Estimated by a model fitted to DFT

monoclinic Pd₅B₂(100)/orthorhombic Nb₂B₃(010) junction by estimated r2SCAN+rVV10 => interfacial work of separation 4.1 J/m^2
D0a TaNi₃(100)/tetragonal AgAuF₄(101) junction by estimated r2SCAN+rVV10 (remark: this method failed a lab check: work of separation) => interfacial work of separation 2.7 J/m^2
hexagonal ZrNi₃(10-10)/β-W(110) junction by estimated r2SCAN+rVV10 => interfacial work of separation 5.2 J/m^2
M'-GdTaO₄(001)/hexagonal AlN(11-20) junction by estimated r2SCAN+rVV10 => interfacial work of separation 2.9 J/m^2
cubic ZrN(100)/orthorhombic Te₂SO₇(010) junction by estimated r2SCAN+rVV10 (remark: this method failed a lab check: work of separation) => interfacial work of separation 1.3 J/m^2
trigonal PtSe₂(0001)/hexagonal ZnS(0001)A junction by estimated r2SCAN+rVV10 (remark: this method failed a lab check: work of separation) => interfacial work of separation 0.3 J/m^2
cubic YSe(100)/cubic LaSb(100) junction by estimated r2SCAN+rVV10 => interfacial work of separation 0.8 J/m^2
Fd-3m MgCu2(100) on Fm-3m HfN(100) by estimated r2SCAN+rVV10 => interfacial work of separation 2.1 J/m^2